Predictions of a model fitted to DFT for materials that may not exist:

Calculations on orthorhombic NiHfO₃ (Pbam) with ML-r²SCAN yield a m_h* of 4 m₀.
With ML-r²SCAN+D4, we obtain for trigonal Ga₂SbSe (P3̄m1) a modulus of rigidity (G) of 19 GPa.
With ML-r²SCAN with HSE06 band edges, we obtain for the Ni vacancy (V_Ni) in monoclinic C₄H₂N₂NiO₅S (P2₁) (in the growth limit that most favours this defect) (remark: further charges may be stable) a defect formation energy at mid-gap of 2.0 eV.
Calculations on Mn₃Te₄ (2L) with ML-r²SCAN+rVV10 (remark: this method failed a lab check) yield a separation energy per unit area of 0.51 J m⁻².
Calculations on the (100) surface plane of cubic La₄AlS₃ (Pm3̄m) with ML-RPBE yield an adsorption energy of NH₂ calculated with the RPBE functional of -0.6 eV.
With ML-r²SCAN, we obtain for the (100) surface plane of cubic TiCo₄In (F4̄3m) a WF of 4.2 eV.
Calculations on SnS₂ monolayer in contact with HfSiS with ML-r²SCAN+rVV10 yield an unrelaxed work of adhesion of 0.2 J m⁻².
Calculations on R-3m Bi2Se3(0001) on P42/nmc ZrO2(001) with ML-r²SCAN+rVV10 with HSE06 band edges yield a VBM of the film relative to the substrate of 2.8 eV.
With ML-rev-vdW-DF2, we obtain for Nb2Te3 (C2/m) a ΔE_f of -0.5 eV per atom.
With ML-r²SCAN, we obtain for triclinic LiCaAlMg₃N₄ (P1) a predicted band gap E_g of 3.2 eV.
Calculations on amorphous Si78Y22 oxynitride with 51% N with ML-r²SCAN+rVV10 (remark: a learned potential made the glass) yield an E-modulus of 144 GPa.
With ML-r²SCAN+rVV10, we obtain for a bcc Li(110)/trigonal BaZnO₂(0001) stack (remark: this method failed a lab check) a work of separation per unit area of 2.0 J m⁻².
Calculations on monoclinic PtAu₂O₅ (P2/m) with ML-r²SCAN yield a K_0 of 86 GPa.
With ML-r²SCAN+rVV10, we obtain for Ge₇₁In₈Se₂₁ glass (remark: a learned potential made the glass) a volumetric mass density of 5.2 g/cm³.
With ML-BEEF-vdW, on RPBE's structures, we obtain for the (111) surface plane of cubic FeSc₂Se₄ (Fd3̄m) a BEEF-vdW adsorption energy of CO of -0.8 eV.
Calculations on tetragonal Y₅BiTe₄ (I4/mmm) with ML-r²SCAN+rVV10 yield a modulus of rigidity (G) of 31 GPa.
With ML-r²SCAN, we obtain for the (110) surface plane of orthorhombic Pm₄Ge₉Te₁₇ (Pmn2₁) a ΔE_O* (r2SCAN) of -0.1 eV.
With ML-r²SCAN, we obtain for tetragonal Ba₂Ga₃Cu₃Au₂ (P422) a modulus of rigidity (G) of 20 GPa.
With ML-r²SCAN+U and HSE06, we obtain for monoclinic MgV₃Bi₂RhO₁₂ (C2/m) an ion-clamped dielectric constant of 5.3.
Calculations on Na2Th3Te6 (C2/m) with ML-r²SCAN+rVV10 yield a plasma frequency of 1.8 eV.
With ML-r²SCAN, we obtain for monoclinic Be₄S₅ (C2/c) an ion-clamped dielectric constant of 5.3.
Calculations on a half-Heusler LiZnP(110)/tetragonal NiF₂(100) heterostructure with ML-r²SCAN+rVV10 with HSE06 band edges yield a VBM of the film relative to the substrate of 3.5 eV.
With ML-HSE, we obtain for orthorhombic Li₃P₇ (trilithium heptaphosphide) (P2₁2₁2₁) an ion-clamped dielectric constant of 6.2.
Calculations on the junction between AlₓGa₁₋ₓSb (x = 0.25) and AlAs (substrate: ZnTe(001)) with ML-HSE06 with spin–orbit coupling (remark: this method failed a lab check) yield a CBM of the second layer relative to the first layer of -0.4 eV.